Machine-learning estimates, not calculations

- Pa-3 SrN2O6 (100)/Cmce Bi2TeO6 (010) junction: surrogate r2SCAN+rVV10 work of separation per unit area 0.7 J m-2
- Cmcm ScGe(001) on P63/mmc Cd(0001): surrogate r2SCAN+rVV10 work of separation per unit area 1.3 J m-2
- R-3m LiPb(11-20) on Fm-3m HfO2(110): surrogate r2SCAN+rVV10 (remark: this method failed a lab check: work of separation) work of separation per unit area 1.6 J m-2
- P6/mmm LaZn5(0001) on P2/c InTaO4(010): surrogate r2SCAN+rVV10 (remark: this method failed a lab check: work of separation) work of separation per unit area 1.8 J m-2
- Fm-3m aluminum (111)/Pn-3m silver oxide (100) junction: surrogate r2SCAN+rVV10 (remark: this method failed a lab check: work of separation) work of separation per unit area 3 J m-2
- P-6m2 zirconium monotelluride (10-11)/P63/mmc vanadium aluminum carbide (0001) junction: surrogate r2SCAN+rVV10 work of separation per unit area 3.4 J m-2
- Pnma platinum silicide (011)/P63/mmc tantalum disulfide (0001) junction: surrogate r2SCAN+rVV10 work of separation per unit area 1.4 J m-2
- Pm-3m scandium trialuminide (100)/P6/mmm magnesium diboride (10-11) junction: surrogate r2SCAN+rVV10 work of separation per unit area 2.3 J m-2
- Fm-3m Pt(100) on Cmce Ba5Sb4(100): surrogate r2SCAN+rVV10 (remark: this method failed a lab check: work of separation) work of separation per unit area 3.1 J m-2
- Fd-3m ScNi2 (110)/P-43m copper niobium sulfide (110) junction: surrogate r2SCAN+rVV10 (remark: this method failed a lab check: work of separation) work of separation per unit area 2.3 J m-2
- Pm-3m niobium monoxide (100)/P63/mmc nickel arsenide (10-11) junction: surrogate r2SCAN+rVV10 work of separation per unit area 3.3 J m-2
- I41/amd tin (101)/P42/mnm magnesium fluoride (110) junction: surrogate r2SCAN+rVV10 (remark: this method failed a lab check: work of separation) work of separation per unit area 0.4 J m-2
- F-43m boron nitride (100)/Fm-3m cesium fluoride (110) junction: surrogate r2SCAN+rVV10 work of separation per unit area 0.6 J m-2
- Fm-3m sodium fluoride (100)/Fm-3m lead selenide (100) junction: surrogate r2SCAN+rVV10 work of separation per unit area 0.4 J m-2
- I41/a hafnium germanate (001)/P2/c magnesium tungstate (010) junction: surrogate r2SCAN+rVV10 work of separation per unit area 1.6 J m-2
- P63/mmc WSe2(0001) on I41/amd BaCu2O2(100): surrogate r2SCAN+rVV10 work of separation per unit area 0.6 J m-2
- Pm-3n trimolybdenum silicide (110)/Pm-3m scandium trialuminide (110) junction: surrogate r2SCAN+rVV10 work of separation per unit area 4.5 J m-2
- P42/mnm MoO2(001) on P42/nmc HfO2(100): surrogate r2SCAN+rVV10 (remark: this method failed a lab check: work of separation) work of separation per unit area 1.7 J m-2
- AgMg (110) deposited on yttrium orthovanadate (100) (zircon type): surrogate r2SCAN+rVV10 (remark: this method failed a lab check: a work of adhesion's change between two substrates) interface separation energy 0.7 J m-2
- P6/mmm SrPd5(0001) on P6/mmm YGa2(0001): surrogate r2SCAN+rVV10 work of separation per unit area 4 J m-2
- Pm-3m YAg (100)/Cmc21 potassium trisulfide (110) junction: surrogate r2SCAN+rVV10 (remark: this method failed a lab check: work of separation) work of separation per unit area 3.6 J m-2
- Immm Li2PdO2 (001)/P21/m titanium trisulfide (101) junction: surrogate r2SCAN+rVV10 work of separation per unit area 0.4 J m-2
- Pm-3m Pd3Sn (111)/Im-3m sodium (110) junction: surrogate r2SCAN+rVV10 work of separation per unit area 1.5 J m-2
- Pm-3m ZrRh3(111) on C2/m Sr2Ru3O10(100): surrogate r2SCAN+rVV10 work of separation per unit area 2.6 J m-2